Output of a DFT surrogate for real and hypothetical materials.

crystal; method; Wad (unrelaxed) [J/m2]
monolayer PdSe2 on a CoSi2(111) electrode; ML-r2SCAN+rVV10; 2.07